formula & theory & remark & Young's modulus [GPa] \\
\hline
amorphous Co0.81B0.12Mg0.07 & ML-r²SCAN & a learned potential made the glass; the modulus is about 15% above a fully relaxed glass's & 147 \\
amorphous Mg0.44Si0.34Zr0.14B0.08Ox & ML-r2SCAN+rVV10 & a learned potential made the glass & 101 \\
amorphous Zn0.88Bi0.12Ox & ML-r2SCAN+rVV10 & a learned potential made the glass & 76 \\
amorphous Al0.52Sr0.38P0.1Ox & ML-r2SCAN+rVV10 & a learned potential made the glass & 75 \\
amorphous Ge6Te94 & ML-r2SCAN+rVV10 & a learned potential made the glass & 19.0 \\
amorphous In0.57Te0.37Ge0.06 & ML-r2SCAN+rVV10 & a learned potential made the glass & 33.5 \\
amorphous Si50La20Al21Sr9 oxide & ML-r2SCAN+rVV10 & a learned potential made the glass & 76 \\
amorphous Fe0.35B0.34W0.26Hf0.05 & ML-r²SCAN & a learned potential made the glass; the modulus is about 15% above a fully relaxed glass's & 228 \\
amorphous Zn0.74Ta0.15Ba0.11Ox & ML-r2SCAN+rVV10 & a learned potential made the glass & 79 \\
amorphous Al47Te45Hg8 oxide & ML-r2SCAN+rVV10 & a learned potential made the glass & 67 \\
amorphous silicon aluminum oxynitride (Si0.72Al0.28O0.744N0.744) & ML-r2SCAN+rVV10 & a learned potential made the glass & 173 \\
amorphous Mo63Al32B5 & ML-r²SCAN & a learned potential made the glass; the modulus is about 15% above a fully relaxed glass's & 173 \\